According to ML-r2SCAN, a-Si0.88N0.12 (ρ = 2.377 g/cm³) (remark: a learned potential made the glass) has a DC dielectric constant of 16.7. At the ML-r2SCAN+rVV10 level, Mg2CdAs2 in P3m1, #156 shows an effective hole mass of 0.48 mₑ.